Crystal  Symmetry  Case  Theory  Remark  Result
AgCuInGaTe4  I-4, no. 82  -  ML-r²SCAN  -  directionally averaged lattice thermal conductivity κ_l at 300 K for a monoisotopic composition (Peierls–Boltzmann equation, r2SCAN) 3.7 W/(m K)
AuSbTe2  I-42d  -  ML-r2SCAN+rVV10  -  mean linear CTE at 300 K 11.1 10⁻⁶/K
Ti2Ni2AlBi  I-42d  N on Bi's site  ML-HSE  further charges may be stable  acceptor level (0/1-) above E_v 0.38 eV
AlAsP (P fraction 0.875)/SiGe (Ge fraction 0.03125) heterojunction on Si0.5Ge0.5(001)  -  -  ML-HSE06 + SOC  this method failed a lab check  conduction band discontinuity ΔE_c (positive if higher in Si0.96875Ge0.03125) -0.19 eV